Output of a DFT surrogate for real and hypothetical materials:

We ran ML-r²SCAN on Ga-doped Pt at 400 K and found that its Gibbs free energy of grain boundary segregation is -0.13 eV.
When BaTiO3/PbZrO3 on KNbO3(001) is calculated with an ML model of a dielectric-dependent hybrid with spin–orbit coupling (remark: this method failed a lab check), the valence band offset Ev(BaTiO3) − Ev(PbZrO3) is -0.54 eV.
We ran ML-r2SCAN+rVV10 with HSE06 band edges on zirconia(111) (baddeleyite structure) with a sodium(110) overlayer and found that its electron injection barrier is 0.44 eV.
We ran ML-r²SCAN on AlBCo4FeMnSn in R3m and found that its B0 is 181 GPa.
We ran ML-HSE06 on amorphous Al77Ga11Ta8Sr4 oxide (remark: a learned potential made the glass) and found that its estimated band gap including tail states is 5.13 eV.
When the (100) surface of LiPo2 in Pa-3 is calculated with ML-r²SCAN, the r2SCAN-calculated adsorption energy E_ads for OOH is 3.68 eV.
We ran ML-HSE06 with spin–orbit coupling on Mg/In0.5625Al0.0625Ga0.375As0.625P0.375 on Al0.0625Ga0.9375As(001) (remark: this method failed a lab check) and found that its conduction band offset Ec(In0.5625Al0.0625Ga0.375As0.625P0.375) − Ec(Mg) is -0.57 eV.
When AgAlAuPd in P4mm is calculated with ML-r²SCAN, the B0 is 142 GPa.